These calculated values have been blurred a little, so none is exact

* rutile germanium dioxide, Agᵢ migration, singly positive: approximate DFT-r2SCAN migration barrier (along [0 0 1]) 0.01 eV
* ZnTe (F-43m), N migration by the interstitial mechanism, zinc-blende, charge 0, unpaired electrons: 1: approximate DFT-r2SCAN (remark: The search reached its limit of time before it had tried every likely hop, so a lower path is likelier than usual) migration barrier (in all three dimensions) 0.63 eV
* β-silicon nitride, P–H defect pair (P_{Si}–Hᵢ): approximate DFT-HSE06 binding energy (positive if they attract) (Fermi level at mid-gap) 0.3 eV
* InGaZnO4 (P2/m), W on In's site next to Zn on Ga's site, an ordered alloy: approximate DFT-HSE06 (remark: W_In(+3) may not be converged) binding energy (positive if they attract) (W_In(+3) + Zn_Ga(-1) → W_In–Zn_Ga(+2)) 0.71 eV
* polar orthorhombic hafnium oxide, Pdᵢ migration, net charge 0: approximate DFT-r2SCAN migration barrier (along [0 0 1]) 1.2 eV
* wurtzite AlN (P63mc), Ga on Al's site next to a vacancy of N: approximate DFT-HSE06 transition level below conduction band (+3/+2) 4.79 eV
* hexagonal lanthanum oxide, N–vacancy defect pair (NO–VO): approximate DFT-HSE06 (remark: the host may rearrange around N_O(+2); a level of N_O–v_O may be missing) binding energy (positive if they attract) (N_O(+2) + v_O(+2) → N_O–v_O(+4)) -0.15 eV
* 4H-silicon carbide, Ruᵢ migration, doubly positive: approximate DFT-r2SCAN migration barrier (within the (0 0 1) plane) 3.85 eV
* monoclinic ordered Hf₀.₅Zr₀.₅O₂ (Pc), W–vacancy defect pair (WHf–VZr), an ordered alloy: approximate DFT-HSE06 (remark: some electrons of W_Hf–v_Zr(-8) may be the host's own; W_Hf–v_Zr(-8) may not be converged; the host may rearrange around W_Hf–v_Zr(-8); some electrons of W_Hf(-6) may be the host's own; W_Hf(-6) may not be converged; the host may rearrange around W_Hf(-6); v_Zr can rearrange into a lower defect; a level of W_Hf–v_Zr may be missing) binding energy (positive if they attract) (Fermi level at the conduction band's bottom) -1.1 eV
* gallium antimonide, Hfᵢ migration, doubly positive, unpaired electrons: 2: approximate DFT-r2SCAN (remark: If the spin changes on the way, to 0 unpaired electrons, the barrier in r2SCAN could be as low as 1.38 eV) migration barrier (in all three dimensions) 1.41 eV
* zincblende boron nitride, Agᵢ migration, net charge 0, unpaired electrons: 1: approximate DFT-HSE06 migration barrier (in all three dimensions) 2.88 eV
* C-type yttrium oxide, Si–O defect pair (Si_{Y}–Oᵢ): approximate DFT-HSE06 transition level above valence band (+1/-1) 2.11 eV
* sapphire (alumina), Si–Ti defect pair (SiAl–TiAl): approximate DFT-HSE06 binding energy (positive if they attract) (Si_Al(+1) + Ti_Al(+1) → Si_Al–Ti_Al(+2)) -0.38 eV
* α-quartz silica, S–vacancy defect pair (SO–VSi): approximate DFT-HSE06 (remark: the host may rearrange around v_Si(-2)) binding energy (positive if they attract) (S_O(0) + v_Si(-2) → S_O–v_Si(-2)) 4.65 eV
* zinc oxide, F–vacancy defect pair (FO–VZn): approximate DFT-HSE06 binding energy (positive if they attract) (Fermi level at the conduction band's bottom) 1.61 eV
* silicon, C–F defect pair (Cᵢ–Fᵢ): approximate DFT-HSE06 binding energy (positive if they attract) (C_i(0) + F_i(-1) → C_i–F_i(-1)) 1.82 eV
* 2H-molybdenum disulfide, Cl–Ti defect pair (ClS–TiMo): approximate DFT-HSE06 binding energy (positive if they attract) (Fermi level at the conduction band's bottom) 0.54 eV
* zincblende boron arsenide, Znᵢ migration, doubly positive: approximate DFT-r2SCAN migration barrier (in all three dimensions) 1.58 eV
* zircon-type hafnium silicate, F–H defect pair (F_{O}–Hᵢ): approximate DFT-HSE06 (remark: some electrons of F_O–H_i(-4) may be the host's own; the host may rearrange around F_O(-1)) binding energy (positive if they attract) (F_O(-1) + H_i(-1) + 2 e⁻ → F_O–H_i(-4)) 0.38 eV
* cubic diamond (carbon), O-vacancy complex (OC–VC): approximate DFT-HSE06 binding energy (positive if they attract) (O_C(0) + v_C(-1) → O_C–v_C(-1)) 4.49 eV
* gallium arsenide, Ga–O defect pair (GaAs–OAs): approximate DFT-HSE06 (remark: the host may rearrange around Ga_As–O_As(-3); at or just beyond a band edge in HSE06) transition level above valence band (-1/-3) 1.56 eV
* CuAu-type In₀.₅Ga₀.₅As, Sn–Sn defect pair (SnIn–SnIn), an ordered alloy: approximate DFT-HSE06 (remark: Sn_In–Sn_In(+2) can rearrange into a lower defect) binding energy (positive if they attract) (Fermi level at the valence band's top) -0.15 eV
* gallium nitride, In–F defect pair (In_{Ga}–Fᵢ): approximate DFT-HSE06 (remark: In_Ga–F_i(+1) is lower with its parts further apart; In_Ga–F_i can rearrange into a lower defect; the host may rearrange around In_Ga–F_i(+1)) transition level above valence band (+1/-1) 1.04 eV
* monoclinic ZrO2 (P21/c), Ca on Zr's site next to interstitial F: approximate DFT-HSE06 (remark: Ca_Zr–F_i(-1) can rearrange into a lower defect; the host may rearrange around Ca_Zr–F_i(-1); Ca_Zr–F_i can rearrange into a lower defect; the host may rearrange around Ca_Zr(0); F_i can rearrange into a lower defect) binding energy (positive if they attract) (Ca_Zr(0) + F_i(-1) → Ca_Zr–F_i(-1)) 1.99 eV